compound & symmetry & method & absorptive part of the interband relative permittivity at 5 eV \\
\hline
MgCu$_3$Si$_2$Sn$_2$ & C2, monoclinic & ML-r2SCAN meta-GGA & 6.56 \\
Au$_{18}$GaCa$_3$Sr$_2$ & Pmm2, orthorhombic & ML-r2SCAN meta-GGA & 5.20 \\
CuVMg$_2$ & P4/mmm, tetragonal & ML-r2SCAN meta-GGA & 4.40 \\
Al$_2$Cu$_3$Fe & P4/mmm, tetragonal & ML-r2SCAN meta-GGA & 7.77 \\
Rh$_5$Sn$_3$InV & P2/m, monoclinic & ML-r2SCAN meta-GGA & 9.6 \\
Zn$_5$Pd$_4$Ni & P4/mmm, tetragonal & ML-r2SCAN meta-GGA & 6.41 \\
Mg$_6$ScZr & P4/mmm, tetragonal & ML-r2SCAN meta-GGA & 6.10 \\
Sr2TaTi14B16Mo7 & P4/mmm & ML-r2SCAN meta-GGA & 9.7 \\
BiAgNb & I4/mmm, tetragonal & ML-r2SCAN meta-GGA & 9.8 \\
NiCoPr$_2$ & P4/mmm, tetragonal & ML-r2SCAN meta-GGA & 7.33 \\
Ga$_2$Ag$_5$Si & Pbam, orthorhombic & ML-r2SCAN meta-GGA & 4.09 \\
Mg4NiBi & C2/c & ML-r2SCAN meta-GGA & 3.42 \\
ScIrRh2Ga4 & R-3m & ML-r2SCAN meta-GGA & 7.93 \\
Zr$_6$BBi$_2$ & Fm$\bar{3}$m, cubic & ML-r2SCAN meta-GGA & 10.8 \\
Y3Au2As4 & C2/m & ML-r2SCAN meta-GGA & 8.7 \\
Al$_4$Ag$_4$Ca$_3$ & Immm, orthorhombic & ML-r2SCAN meta-GGA & 4.30 \\
BiAuCa$_4$ & P2$_1$/m, monoclinic & ML-r2SCAN meta-GGA & 5.15 \\
GaBa$_2$PdSc & Imm2, orthorhombic & ML-r2SCAN meta-GGA & 4.75 \\
W$_4$RhRuAl$_6$ & R$\bar{3}$m, rhombohedral & ML-r2SCAN meta-GGA & 9.7 \\
CrAu$_2$BaSi & Imm2, orthorhombic & ML-r2SCAN meta-GGA & 6.12 \\
Ni$_8$CoSi$_2$ & Immm, orthorhombic & ML-r2SCAN meta-GGA & 6.61 \\
Pd$_3$Co$_5$Zr$_6$YCa & P4/mmm, tetragonal & ML-r2SCAN meta-GGA & 9.7 \\
MnMoSc$_2$ & P4mm, tetragonal & ML-r2SCAN meta-GGA & 8.22 \\
SrNi2Mg & P63/mmc & ML-r2SCAN meta-GGA & 2.59 \\
Yb9Ho3Zn8 & Pm-3m & ML-r2SCAN meta-GGA & 4.53 \\
Pb$_3$La$_5$Se & P6$_3$/mcm, hexagonal & ML-r2SCAN meta-GGA & 8.9 \\
Au$_9$Rh$_2$CuZn$_8$Zr$_2$ & P$\bar{3}$m1, trigonal & ML-r2SCAN meta-GGA & 6.91 \\
Ni$_2$Ga$_4$In$_2$Nb$_2$Y$_5$ & R$\bar{3}$m, rhombohedral & ML-r2SCAN meta-GGA & 8.20 \\
Al$_4$PtSi & P4/mmm, tetragonal & ML-r2SCAN meta-GGA & 8.33 \\
ZrSiIn & P4/nmm, tetragonal & ML-r2SCAN meta-GGA & 11.6 \\
InAg$_3$Zr$_4$ & R$\bar{3}$m, rhombohedral & ML-r2SCAN meta-GGA & 7.62 \\
Ir$_3$CuZr$_2$P$_4$ & P$\bar{4}$m2, tetragonal & ML-r2SCAN meta-GGA & 10.4 \\